Formula & Symmetry & Method & Shear modulus [GPa] \\
\hline
Ca2Ti7O16 & R-3, #148 & ML-DFT (r2SCAN) & 95 \\
RbBaVSe4 & Pnma & ML-DFT (r2SCAN) & 10.1 \\
UNiRuZn & Pmmm & ML-DFT (r2SCAN) & 54 \\
AgIn2Ga2 & Ibam & ML-DFT (r2SCAN) & 14.5 \\
V2OF5 & P1, #1 & ML-DFT (r2SCAN) & 37.1 \\
HfTaGeSbN6 & P21, #4 & ML-DFT (r2SCAN) & 114 \\
sodium hexachlorotitanate & R-3, #148 & ML-r2SCAN+rVV10 & 9.6 \\
Ca4SiAsSe2 & P2/m, #10 & ML-r2SCAN+rVV10 & 32.3 \\